Surrogate-model predictions

## Pmmn TaNi3(001) on C2/m TaSb2(001)
estimated r²SCAN+rVV10 results
work of separation per unit area: 4.11 J/m²

## cubic TiC (100)/SiO₂ (001) (P4₁2₁2)
estimated r²SCAN+rVV10 results
remark: this method failed a lab check: work of separation
work of separation per unit area: 1.88 J/m²

## P-3m1 TiSe2(0001) on R-3c Al2O3(01-12)
estimated r²SCAN+rVV10 results
remark: this method failed a lab check: work of separation
work of separation per unit area: 0.36 J/m²

## I41/amd GdVO4(100) on Fm-3m SnF3(111)
estimated r²SCAN+rVV10 results
work of separation per unit area: 0.5 J/m²

## Pnma PtSi(100) on Pnnm Ti2Se(110)
estimated r²SCAN+rVV10 results
work of separation per unit area: 3.54 J/m²

## P-3m1 Ag2F(01-11) on Pnma Ca2Ge(001)
estimated r²SCAN+rVV10 results
remark: this method failed a lab check: work of separation
work of separation per unit area: 2.53 J/m²

## Pm-3n Nb3Au(111) on Fm-3m Pb(111)
estimated r²SCAN+rVV10 results
work of separation per unit area: 2.38 J/m²

## cubic HfRu (110)/cubic Nb₃Sn (110)
estimated r²SCAN+rVV10 results
work of separation per unit area: 4.05 J/m²

## monoclinic Ta₂Te₃ (201̄)/hexagonal Zn (0001)
estimated r²SCAN+rVV10 results
work of separation per unit area: 0.53 J/m²

## C15 NdPt₂ (110)/cubic AlP (110)
estimated r²SCAN+rVV10 results
remark: this method failed a lab check: work of separation
work of separation per unit area: 2.32 J/m²

## KMgF₃ (110)/Ba (110) interface
estimated r²SCAN+rVV10 results
remark: this method failed a lab check: a work of adhesion's change between two substrates
interface separation energy: 0.51 J/m²

## KTaO₃ (110)/Ag (111) interface
estimated r²SCAN+rVV10 results
remark: this method failed a lab check: a work of adhesion's change between two substrates
interface separation energy: 0.63 J/m²